ML-r2SCAN meta-GGA gives a crystalline Mo3ScN4 gate electrode on amorphous ZrO2, with 2 interfacial O atoms per nm² (remark: a learned potential made the glass) an unrelaxed interfacial separation energy per unit area of 3.65 J m⁻².

ML-r2SCAN meta-GGA gives Mg3Zr on amorphous HfO2 (remark: a learned potential made the glass) an unrelaxed interfacial separation energy per unit area of 1.94 J m⁻².

ML-r2SCAN meta-GGA gives VSi on amorphous ZrO2 (remark: a learned potential made the glass) an unrelaxed interfacial separation energy per unit area of 1.78 J m⁻².

ML-r2SCAN meta-GGA gives a largely disordered Au3Hf gate electrode on amorphous HfO2, with 7 interfacial O atoms per nm² (remark: a learned potential made the glass) an unrelaxed interfacial separation energy per unit area of 4.49 J m⁻².

ML-r2SCAN meta-GGA predicts that crystalline Re3WN4 on amorphous HfO2 with 7 O/nm² between them (remark: a learned potential made the glass) has an unrelaxed interfacial separation energy per unit area of 3.57 J m⁻².

ML-r2SCAN meta-GGA predicts that a crystalline NiRu gate electrode on amorphous SiO2 (remark: a learned potential made the glass) has an unrelaxed interfacial separation energy per unit area of 0.72 J m⁻².

ML-r2SCAN meta-GGA gives a Mo gate electrode on amorphous HfSiO4 (remark: a learned potential made the glass) an unrelaxed interfacial separation energy per unit area of 1.69 J m⁻².

ML-r2SCAN meta-GGA gives a crystalline Hf3Pd gate electrode on amorphous Al2O3 (remark: a learned potential made the glass) an unrelaxed interfacial separation energy per unit area of 3.95 J m⁻².

ML-r2SCAN meta-GGA predicts that W3Rh on amorphous HfO2 (remark: a learned potential made the glass) has an unrelaxed interfacial separation energy per unit area of 2.73 J m⁻².

ML-r2SCAN meta-GGA gives Sn3Al on amorphous Al2O3 (remark: a learned potential made the glass) an unrelaxed interfacial separation energy per unit area of 0.78 J m⁻².

ML-r2SCAN meta-GGA gives a crystalline HfN gate electrode on amorphous HfO2 (remark: a learned potential made the glass) an unrelaxed interfacial separation energy per unit area of 2.78 J m⁻².

ML-r2SCAN meta-GGA gives a BiGa gate electrode on amorphous HfSiO4 (remark: a learned potential made the glass) an unrelaxed interfacial separation energy per unit area of 0.26 J m⁻².

ML-r2SCAN meta-GGA predicts that a crystalline Ti3WN4 gate electrode on amorphous HfO2, with 4.5 interfacial O atoms per nm² (remark: a learned potential made the glass) has an unrelaxed interfacial separation energy per unit area of 4.63 J m⁻².

ML-r2SCAN meta-GGA gives a Fe3Pt gate electrode on amorphous Al2O3 (remark: a learned potential made the glass) an unrelaxed interfacial separation energy per unit area of 1.69 J m⁻².

ML-r2SCAN meta-GGA gives Mo3Ga on amorphous ZrO2 with 4.5 O/nm² between them (remark: a learned potential made the glass) an unrelaxed interfacial separation energy per unit area of 2.89 J m⁻².

ML-r2SCAN meta-GGA gives a Be3Pt gate electrode on amorphous Al2O3 (remark: a learned potential made the glass) an unrelaxed interfacial separation energy per unit area of 2.92 J m⁻².

ML-r2SCAN meta-GGA gives a Re3Ta gate electrode on amorphous ZrO2 (remark: a learned potential made the glass) an unrelaxed interfacial separation energy per unit area of 3.35 J m⁻².

ML-r2SCAN meta-GGA predicts that FeGa on amorphous ZrO2 (remark: a learned potential made the glass) has an unrelaxed interfacial separation energy per unit area of 0.87 J m⁻².

ML-r2SCAN meta-GGA gives a Ru3Zr gate electrode on amorphous SiO2 (remark: a learned potential made the glass) an unrelaxed interfacial separation energy per unit area of 1.69 J m⁻².

ML-r2SCAN meta-GGA predicts that a crystalline NbTaN2 gate electrode on amorphous HfO2 (remark: a learned potential made the glass) has an unrelaxed interfacial separation energy per unit area of 1.46 J m⁻².

ML-r2SCAN meta-GGA predicts that a crystalline W3Zr gate electrode on amorphous SiO2 (remark: a learned potential made the glass) has an unrelaxed interfacial separation energy per unit area of 2.67 J m⁻².

ML-r2SCAN meta-GGA predicts that a crystalline V3YN4 gate electrode on amorphous Al2O3, with 2 interfacial O atoms per nm² (remark: a learned potential made the glass) has an unrelaxed interfacial separation energy per unit area of 2.58 J m⁻².

ML-r2SCAN meta-GGA predicts that a Ga3Ta gate electrode on amorphous SiO2 (remark: a learned potential made the glass) has an unrelaxed interfacial separation energy per unit area of 0.12 J m⁻².

ML-r2SCAN meta-GGA gives a Re3W gate electrode on amorphous ZrO2 (remark: a learned potential made the glass) an unrelaxed interfacial separation energy per unit area of 3.00 J m⁻².

ML-r2SCAN meta-GGA predicts that a crystalline Ir3TaN4 gate electrode on amorphous HfO2, with 2 interfacial O atoms per nm² (remark: a learned potential made the glass) has an unrelaxed interfacial separation energy per unit area of 2.68 J m⁻².

ML-r2SCAN meta-GGA predicts that crystalline Ag3Ti on amorphous SiO2 (remark: a learned potential made the glass) has an unrelaxed interfacial separation energy per unit area of 1.08 J m⁻².

ML-r2SCAN meta-GGA gives a crystalline Lu gate electrode on amorphous HfSiO4 (remark: a learned potential made the glass) an unrelaxed interfacial separation energy per unit area of 4.01 J m⁻².

ML-r2SCAN meta-GGA gives a Fe3Ir gate electrode on amorphous Al2O3, with 2 interfacial O atoms per nm² (remark: a learned potential made the glass) an unrelaxed interfacial separation energy per unit area of 2.05 J m⁻².

ML-r2SCAN meta-GGA predicts that an Au3Hf gate electrode on amorphous HfO2, with 7 interfacial O atoms per nm² (remark: a learned potential made the glass) has an unrelaxed interfacial separation energy per unit area of 4.40 J m⁻².

ML-r2SCAN meta-GGA gives a largely disordered NiTa gate electrode on amorphous HfSiO4, with 2 interfacial O atoms per nm² (remark: a learned potential made the glass) an unrelaxed interfacial separation energy per unit area of 2.27 J m⁻².

ML-r2SCAN meta-GGA gives a FeW gate electrode on amorphous Al2O3 (remark: a learned potential made the glass) an unrelaxed interfacial separation energy per unit area of 2.45 J m⁻².

ML-r2SCAN meta-GGA gives a largely disordered Re3Y gate electrode on amorphous HfSiO4 (remark: a learned potential made the glass) an unrelaxed interfacial separation energy per unit area of 3.11 J m⁻².